These calculated values have been blurred a little, so none is exact.

Approximate HSE06 puts the E_b for Ca_Ga′ + N_O^•• → (Ca_Ga–N_O)^• (positive = bound) for the N_O-Ca_Ga associate in monoclinic Ga2O3 (remark: Ca_Ga–N_O(+1) has rearranged away from the named sites; the host may rearrange around Ca_Ga–N_O(+1)) at 1.08 eV.
Evaluating the (1-/2-) defect level above the top of the valence band for the C_N-Be_Al associate in 2H-AlN with approximate PBE0 gives 2.96 eV.
What does approximate r2SCAN+rVV10 give for the work of separation W_sep of a cubic gallium phosphide (110)/rhombohedral aluminum fluoride (10-14) stack? about 0.43 J m-2.
The approximate HSE06 functional places the impurity segregation energy (interface minus bulk Al0.25Ga0.75As) for the Mg-for-Al or Mg-for-Ga substitution at the heterointerface of Al0.25Ga0.75As on (001)-oriented GaAs (1.56 × 10¹⁴ atoms per square centimeter) at about 0.02 eV.
This section concerns V_Ta-mediated Ru_Ta diffusion in Ta (Im-3m, #229, bcc), whose energy of vacancy formation in approximate r²SCAN is 3.09 eV.
System: Co interstitial migration in BAs (F-43m, #216, zinc-blende, q=+1, unpaired electrons: 2); functional: approximate HSE06; 3D migration barrier: about 1.79 eV.
Approximate HSE06 puts the (3+/2+) defect level above the top of the valence band for the La_Al-Ge_Al associate in corundum (Al2O3) at 0.32 eV.
Approximate r²SCAN puts the ΔG_seg at grain boundaries for Cu alloyed with S (T = 800 K) at -0.8 eV.
The table lists the approximate HSE06 (1+/0) defect level above the top of the valence band for S on O's site next to W on Hf's site in monoclinic HfO2 (P21/c) (remark: a level of S_O–W_Hf may be missing) as about 2.99 eV.
As for MoS2 on MgAl2S4 (remark: this method failed a lab check: barrier for holes), the valence band step from MoS2 to MgAl2S4 with approximate r2SCAN+rVV10 with HSE06 band edges comes out at about -0.13 eV.
Within the approximate r²SCAN approximation, the total energy with the impurity replacing Ge in the interior of Ge minus that with it at the main interface site for the Ge/Si0.25Ge0.75(001) heterojunction with an interfacial Ge or Si atom replaced by Bi (1.59 × 10¹⁴ atoms per square centimeter) (remark: the alloy is an ordered stand-in) takes the value 0.0 eV.
Within approximate HSE06, the change in ΔE_v and ΔE_c (GaAs − Ge) for the GaAs/Ge(001) heterojunction with S replacing an interfacial Ge atom (1.55 × 10¹⁴ atoms per square centimeter) comes to 0.45 eV.
Based on approximate r²SCAN, the segregation energy relative to bulk silicon for Zn substituting for Ge or Si at the Si0.75Ge0.25/Si(001) heterointerface (1.69 × 10¹⁴ atoms per square centimeter) (remark: the alloy is an ordered stand-in) is estimated at -0.26 eV.
The predicted segregation energy per defect for a (10-15) grain boundary in Ru, second form, with O in hole 2, using approximate r²SCAN, is -1.9 eV.
System: an amorphous YO1.29N0.14/4H-SiC gate stack (remark: a learned potential made the glass; this method failed a lab check: barrier for electrons); functional: approximate r2SCAN with hybrid band edges; electron injection barrier: -0.2 eV.
[approximate HSE06] The metastable (1+/0) defect level above the top of the valence band for S on P's site next to S on P's site in zinc-blende GaP (F-43m) (remark: the host may rearrange around S_P–S_P(0)) is about 1.6 eV.
If you need the impurity segregation energy (interface minus bulk GaSb) for aluminum substituted for gallium at the interface of InAs grown on GaSb(001) (1.33 × 10¹⁴ atoms per square centimeter), approximate r²SCAN gives about 0.0 eV.
If you need the segregation energy relative to bulk germanium for interstitial Cl at the Ge/Si(111) interface (1.95 × 10¹⁴ atoms per square centimeter) (remark: another sort of site lies lower), approximate HSE06 gives about -0.05 eV.
